A machine-learned model estimated all of the following values to approximate the stated functional; they are not calculations or measurements. Some random noise has been added.

The entry for the nearest-neighbour pair of a single Co interstitial and Sb on the Si sublattice in SiGe (F-43m) records the ML-estimated HSE06 pair binding strength (energy by which the neutral pair lies below its separate neutral constituents) as 0.4 eV.
In ML-estimated HSE06, the binding energy (separated minus paired, all defects neutral) associated with substitutional Ag paired with an interstitial Li atom at nearest-neighbour distance in silicon is 1.42 eV.
Here the neutral binding energy (referenced to the two isolated neutral defects, positive if pairing is favoured) for substitutional B on the Si site directly beside a single Sr atom replacing Ge in SiGe, ordered as zinc blende (the real alloy is random) is given by ML-estimated HSE06 as about 0.99 eV.
For reference, the ML-estimated HSE06 neutral binding energy (referenced to the two isolated neutral defects, positive if pairing is favoured) for SiGe (F-43m) containing substitutional Na on the Ge site and the W-on-Ge substitution as nearest neighbours is 0.99 eV.
